# Neural-network predictions

- FrMnFeCl6 [P312]: ML-r2SCAN+U+rVV10 electron mass (in the ab plane) 20 m_e
- AlB$_{2}$Te$_{6}$Tl [R$\bar{3}$, rhombohedral]: ML-r2SCAN+SOC valence spin splitting coefficient α 0.000 eV Å
- NbPtSeTe [Pmna, orthorhombic]: ML-r2SCAN+rVV10 states at Fermi level with spin-orbit coupling 0.42 per eV per atom
- Rb4CaH6 [Cmcm]: ML-r2SCAN shifted to the HSE06 gap onset of direct absorption at 1 per μm 4.2 eV
- C$_{2}$Ca$_{4}$HgO$_{18}$W$_{3}$ [R$\bar{3}$, rhombohedral]: ML-r2SCAN strongest infrared line 1221 cm-1
- Mg$_{8}$RuZn$_{2}$ [C2/m, monoclinic]: ML-r2SCAN interband ε2 (1.5 eV) 30
- Ac$_{2}$CdO$_{15}$Si$_{6}$Te$_{4}$ [P2$_{1}$/c, monoclinic]: ML-HSE06 estimated band gap with spin-orbit coupling 1.9 eV
- MoO$_{6}$Ra$_{2}$Y [Immm, orthorhombic]: ML-r2SCAN+U shifted to the HSE06 gap direct absorption at 589 nm 0 per μm
- AlGaO [Cmcm, orthorhombic]: ML-r2SCAN+rVV10 permittivity at 633 nm (ε2) 15
- CrGe$_{6}$Nb$_{2}$ [P$\bar{3}$1m, trigonal]: ML-r2SCAN elastic constant (C33) 247 GPa
- CaH$_{2}$ (calcium hydride) [Pnma, orthorhombic], La incorporated on the Ca sublattice (LaCa), at the allowed chemical potentials that minimize its formation energy: ML-r2SCAN with HSE06 band edges (remark: further charges may be stable) formation energy with Fermi level at valence band top (charge 0) 1.2 eV
- Rb4YSc3Zn4Te12 [R3m], at 300 K: ML-r2SCAN+rVV10 frequency below which heat is carried (50%) 32 cm-1
- Pb3P6O6N8 [P-3]: ML-r2SCAN distance to the next conduction band 0.6 eV
- Fr2ReCl6 [Fm-3m], at 300 K: ML-r2SCAN+rVV10 lattice thermal conductivity 0.8 W/(m K)
- Au$_{3}$Ba$_{2}$GePd$_{4}$ [P$\bar{4}$m2, tetragonal]: ML-r2SCAN+rVV10 rms Fermi velocity 5.3 ×10⁵ m/s
- FeNi$_{6}$Zn [P4/mmm, tetragonal]: ML-r2SCAN lead of parallel spins over the best other order 49 meV per magnetic atom